Task: estimate the ML-HSE06+SOC result for Al0.4375Ga0.5625As/In0.5Al0.4375Ga0.0625P on Ge(110) (remark: this method failed a lab check).
Answer: valence-band edge of the first layer above that of the second layer 0.48 eV

Task: estimate the ML-DFT-r2SCAN result for glassy W-N (30 at.% N, balance W) (remark: a learned potential made the glass; the modulus is about 15% above a fully relaxed glass's).
Answer: elastic modulus (E) 237 GPa

Q: What does ML-DFT-r2SCAN give for tristrontium aluminate (Sr3Al2O6) (space group P21/c)?
A: The bulk modulus is 85 GPa.

Q: What does ML-DFT-HSE06 give for ordered Ga0.25Al0.75Sb (space group P-43m)?
A: The estimated band gap is 1.10 eV.

Task: estimate the ML-HSE06+SOC result for Hg0.625Zn0.375Se0.125Te0.875/Hg0.625Cd0.375S0.375Te0.625 grown on Zn0.4375Mg0.5625Te(001) (remark: this method failed a lab check).
Answer: conduction-band edge of the second layer above that of the first layer -0.27 eV

Q: What does ML-r²SCAN+rVV10 give for the (11-2) surface of Ca4P2Se3S6 (space group P1)?
A: The surface energy γ is 0.47 J/m^2.

Q: What does ML-DFT-r2SCAN give for Ga/Pd site exchange in Pd3Ga7 (space group Im-3m) (charge: 0)?
A: The defect formation energy E_form of a closely spaced antisite pair is 1.42 eV.

Task: estimate the ML model of a dielectric-dependent hybrid+SOC result for β-(Al0.375Ga0.625)2O3/β-AlIn0.5Ga0.5O3 grown on β-Ga2O3(010) (remark: this method failed a lab check).
Answer: valence-band edge of the first layer above that of the second layer 0.07 eV